Machine-learning estimates for known or invented materials (not calculations)

TiSi3Sn2N8 (Pca2_1, no. 29)
functional: ML-DFT-r2SCAN
mean lattice thermal conductivity with one isotope of each element at 300 K by the Boltzmann equation in r2SCAN: 17.9 W/(m K)